1. hafnium phosphide (Hf3P4) (P-3m1): ML-r²SCAN+rVV10 solar-weighted absorptance of an optically thick sample 52.1 %
2. LaZr4Ir intermetallic (P2/m): ML-DFT (r2SCAN) solar-weighted absorptance of an optically thick sample 38.2 %
3. erbium platinum silicide (Er2PtSi3) (I4/m): ML-DFT (r2SCAN) solar-weighted absorptance of an optically thick sample 48.8 %
4. Si2Pt3Rh3 (Pmmm): ML-DFT (r2SCAN) solar-weighted absorptance of an optically thick sample 40.6 %
5. Pd7Ag2Cr2Zn4Sr (C2/m): ML-DFT (r2SCAN) solar-weighted absorptance of an optically thick sample 37.6 %
6. La2PdIn2 intermetallic (C2/m): ML-DFT (r2SCAN) solar-weighted absorptance of an optically thick sample 44.0 %
7. MgAu3 intermetallic (Cmcm): ML-DFT (r2SCAN) solar-weighted absorptance of an optically thick sample 21.0 %
8. Nb2Ag9Mo3Au6 intermetallic (Fm-3m): ML-DFT (r2SCAN) solar-weighted absorptance of an optically thick sample 35.1 %
9. strontium platinum zinc antimonide (Sr2Pt4ZnSb3) (P-4m2): ML-DFT (r2SCAN) solar-weighted absorptance of an optically thick sample 44.1 %
10. NiCoAuV (F-43m): ML-DFT (r2SCAN) solar-weighted absorptance of an optically thick sample 37.8 %
11. Sr6MgAu intermetallic (I4/mmm): ML-DFT (r2SCAN) solar-weighted absorptance of an optically thick sample 33.0 %
12. zirconium niobium vanadium telluride (Zr2Nb5VTe5) (R-3m): ML-r²SCAN+rVV10 solar-weighted absorptance of an optically thick sample 49.7 %